Predictions of a model fitted to DFT for real and hypothetical materials:

With ML-DFT-r2SCAN, we obtain for amorphous Zr33Hf30Fe24N13 oxide (remark: a learned potential made the glass) a static k value of 19.3.

With ML-DFT-r2SCAN, we obtain for melt-quenched amorphous (HfO$_{2}$)$_{0.66}$(SrO)$_{0.34}$ (remark: a learned potential made the glass) a static k value of 16.1.

With ML-DFT-r2SCAN, we obtain for melt-quenched amorphous W$_{59}$H$_{41}$ (at.%, 2.001 g/cm3) (remark: a learned potential made the glass) a static k value of 15.5.

Calculations on amorphous Ta57Ba43 oxide with ML-DFT-r2SCAN (remark: a learned potential made the glass) yield a static k value of 14.2.

With ML-DFT-r2SCAN, we obtain for amorphous Nb71Zr29 oxide (remark: a learned potential made the glass) a static k value of 23.1.

Calculations on melt-quenched amorphous (ZnO)$_{0.864}$(Ga$_{2}$O$_{3}$)$_{0.136}$ with ML-DFT-r2SCAN (remark: a learned potential made the glass) yield a static k value of 12.0.

With ML-DFT-r2SCAN, we obtain for melt-quenched amorphous (TeO$_{2}$)$_{0.734}$(La$_{2}$O$_{3}$)$_{0.228}$(Ta$_{2}$O$_{5}$)$_{0.038}$ (remark: a learned potential made the glass) a static k value of 18.1.

With ML-DFT-r2SCAN, we obtain for melt-quenched amorphous Ga$_{46}$Si$_{19}$Te$_{35}$ (at.%) (remark: a learned potential made the glass) a static k value of 17.5.

Calculations on melt-quenched amorphous In$_{13}$Sb$_{10}$Se$_{77}$ (at.%) with ML-DFT-r2SCAN (remark: a learned potential made the glass) yield a static k value of 17.4.

Calculations on melt-quenched amorphous (SnO$_{2}$)$_{0.602}$(Ga$_{2}$O$_{3}$)$_{0.136}$(ZnO)$_{0.261}$ with ML-DFT-r2SCAN (remark: a learned potential made the glass) yield a static k value of 14.0.

Calculations on amorphous Ge21Te34S45 with ML-DFT-r2SCAN (remark: a learned potential made the glass) yield a static k value of 12.0.

With ML-DFT-r2SCAN, we obtain for amorphous Ta73Te16Hf11 oxide (remark: a learned potential made the glass) a static k value of 18.9.

With ML-DFT-r2SCAN, we obtain for melt-quenched amorphous H$_{41}$N$_{24}$B$_{19}$C$_{16}$ (2.002 g/cm3) (remark: a learned potential made the glass) a static k value of 5.26.

With ML-DFT-r2SCAN, we obtain for melt-quenched amorphous (Y$_{2}$O$_{3}$)$_{0.474}$(La$_{2}$O$_{3}$)$_{0.25}$(TiO$_{2}$)$_{0.276}$ (remark: a learned potential made the glass) a static k value of 21.4.

With ML-DFT-r2SCAN, we obtain for melt-quenched amorphous Sn$_{40}$Se$_{40}$In$_{20}$ (remark: a learned potential made the glass) a static k value of 32.8.

With ML-DFT-r2SCAN, we obtain for melt-quenched amorphous (Nb$_{2}$O$_{5}$)$_{0.77}$(La$_{2}$O$_{3}$)$_{0.23}$ (remark: a learned potential made the glass) a static k value of 23.1.

Calculations on amorphous La34B30Si20Al16 oxynitride with 36% N with ML-DFT-r2SCAN (remark: a learned potential made the glass) yield a static k value of 13.9.

With ML-DFT-r2SCAN, we obtain for melt-quenched amorphous (HfO$_{2}$)$_{0.6}$(GeO$_{2}$)$_{0.4}$ (remark: a learned potential made the glass) a static k value of 13.7.

Calculations on Zr22.2Al15.4O51.7N10.6 glass with ML-DFT-r2SCAN (remark: a learned potential made the glass) yield a static k value of 19.1.

With ML-DFT-r2SCAN, we obtain for melt-quenched amorphous (Al$_{2}$O$_{3}$)$_{0.577}$(Y$_{2}$O$_{3}$)$_{0.171}$(WO$_{3}$)$_{0.198}$(La$_{2}$O$_{3}$)$_{0.054}$ (remark: a learned potential made the glass) a static k value of 12.2.

With ML-DFT-r2SCAN, we obtain for melt-quenched amorphous Ga$_{21}$As$_{21}$Te$_{58}$ (at.%) (remark: a learned potential made the glass) a static k value of 20.2.

With ML-DFT-r2SCAN, we obtain for melt-quenched amorphous (WO$_{3}$)$_{0.7}$(TeO$_{2}$)$_{0.3}$ (remark: a learned potential made the glass) a static k value of 16.6.

Calculations on melt-quenched amorphous (SnO$_{2}$)$_{0.547}$(MgO)$_{0.335}$(Ga$_{2}$O$_{3}$)$_{0.089}$(In$_{2}$O$_{3}$)$_{0.028}$ with ML-DFT-r2SCAN (remark: a learned potential made the glass) yield a static k value of 13.3.

With ML-DFT-r2SCAN, we obtain for melt-quenched amorphous Ba$_{0.52}$Zr$_{0.48}$O$_{0.522}$N$_{0.638}$ (remark: a learned potential made the glass) a static k value of 19.6.

Calculations on melt-quenched amorphous (SiO$_{2}$)$_{0.919}$(Lu$_{2}$O$_{3}$)$_{0.081}$ with ML-DFT-r2SCAN (remark: a learned potential made the glass) yield a static k value of 5.05.

With ML-DFT-r2SCAN, we obtain for amorphous Ta94Ti6 oxide (remark: a learned potential made the glass) a static k value of 19.8.

With ML-DFT-r2SCAN, we obtain for melt-quenched amorphous (SiO$_{2}$)$_{0.549}$(MgO)$_{0.415}$(Nb$_{2}$O$_{5}$)$_{0.036}$ (remark: a learned potential made the glass) a static k value of 7.13.

Calculations on melt-quenched amorphous (SnO$_{2}$)$_{0.537}$(ZnO)$_{0.244}$(Al$_{2}$O$_{3}$)$_{0.116}$(Ga$_{2}$O$_{3}$)$_{0.104}$ with ML-DFT-r2SCAN (remark: a learned potential made the glass) yield a static k value of 13.0.

With ML-DFT-r2SCAN, we obtain for melt-quenched amorphous (Ta$_{2}$O$_{5}$)$_{0.484}$(BaO)$_{0.438}$(Nb$_{2}$O$_{5}$)$_{0.078}$ (remark: a learned potential made the glass) a static k value of 16.2.

Calculations on melt-quenched amorphous (ZrO$_{2}$)$_{0.675}$(Nb$_{2}$O$_{5}$)$_{0.325}$ with ML-DFT-r2SCAN (remark: a learned potential made the glass) yield a static k value of 23.4.

Calculations on melt-quenched amorphous (ZnO)$_{0.67}$(TiO$_{2}$)$_{0.33}$ with ML-DFT-r2SCAN (remark: a learned potential made the glass) yield a static k value of 18.6.

Calculations on melt-quenched amorphous Se$_{70}$Al$_{30}$ with ML-DFT-r2SCAN (remark: a learned potential made the glass) yield a static k value of 8.8.